About these data: all values are estimated by a machine-learned model of the named method and are neither calculated nor measured. Some random noise has been added.

In this work, the segregation energy per atom (most stable interface position minus a position inside the semiconductor) for the PdGe/Ge(001) heterointerface hosting a single Mo interstitial (remark: an idealized interface) at the ML-r2SCAN level is -2.1 eV.
Note that the ML-r2SCAN+rVV10 interfacial work of separation for a film of Ag(111) on Ta-ended TaN(10-12) (tungsten carbide structure) with Mn at 0.25 monolayer coverage at the interface (remark: this method has passed no lab check, and failed one on pairs that react) is 2.61 J/m2.
The ML-HSE06 functional places the defect-pair binding energy (all species neutral, positive for attraction) for Ge on the Hf sublattice immediately neighbouring the La-on-Zr substitution in HfZrO4 at 0.4 eV.
The ML-HSE06 result for the binding energy (separated minus paired, all defects neutral) of one N atom in place of a host O atom as a nearest neighbour of the Na_Zr substitutional defect in Hf0.5Zr0.5O2 in hafnia's polar orthorhombic form, with Hf and Zr in alternate (001) planes is 1.3 eV.
Property: relaxed work of separation (cost per unit area of detaching the film, with the impurity on the more favourable face); system: a film of Pd(111) on In2O3(11-20) (corundum structure) with F at 3.3 atoms per nm² at the interface (remark: not checked against measurements); ML-r2SCAN value: 1.3 J/m².
In this work, the work of separation after relaxation for Nb(110) on S-ended Ti2SC(0001) (211 MAX structure) with Si impurities at 4.5e14 cm⁻² between them (remark: this method has passed no lab check, and failed one on pairs that react) at the ML-r2SCAN+rVV10 level is about 1.1 J/m2.
Next is the Re_Si substitutional defect and a single La atom replacing Si on neighbouring sites in SiGe, where ML-HSE06 puts the binding energy (drop in energy from two distant neutral defects to one neutral pair) at 1.02 eV.
Note on S on a host lattice site where Tl meets Si(001) (remark: an idealized interface): segregation energy (negative when the best interface site is more stable than a site inside the semiconductor) with ML-r2SCAN is -2.8 eV.
